Neural-network predictions

[ML-DFT (r2SCAN)] orthorhombic FeLaS3 (Pnma): estimated hydrostatic deformation potential of the gap (dE_g/dlnV) = 1.3 eV